Task: estimate the ML-r2SCAN+rVV10 with HSE06 band edges result for niobium nitride (100)/monolayer germanium monosulfide (remark: this method failed a lab check).
Answer: n-type Schottky barrier 0.6 eV

Task: estimate the ML-r2SCAN+rVV10 with HSE06 band edges result for monolayer WSi2N4 on Ni(111) (remark: this method failed a lab check).
Answer: n-type Schottky barrier 0.8 eV

Q: What does ML-r2SCAN+rVV10 with HSE06 band edges give for nickel ditelluride/monolayer tin monoxide (remark: this method failed a lab check)?
A: The n-type Schottky barrier is 2.1 eV.

Task: estimate the ML-r2SCAN+rVV10 with HSE06 band edges result for iron(110)/monolayer arsenene (remark: this method failed a lab check).
Answer: n-type Schottky barrier 0.8 eV

Q: What does ML-r2SCAN+rVV10 with HSE06 band edges give for arsenic(0001)/monolayer platinum disulfide (remark: this method failed a lab check)?
A: The n-type Schottky barrier is 0.4 eV.

Q: What does ML-r2SCAN+rVV10 with HSE06 band edges give for iridium(111)/monolayer h-BN (remark: this method failed a lab check)?
A: The n-type Schottky barrier is 3.8 eV.

Task: estimate the ML-r2SCAN+rVV10 with HSE06 band edges result for osmium(0001)/monolayer zirconium nitride chloride (remark: this method failed a lab check).
Answer: n-type Schottky barrier 0.4 eV

Q: What does ML-r2SCAN+rVV10 with HSE06 band edges give for nickel ditelluride/monolayer bismuth selenide (remark: this method failed a lab check)?
A: The n-type Schottky barrier is -0.6 eV.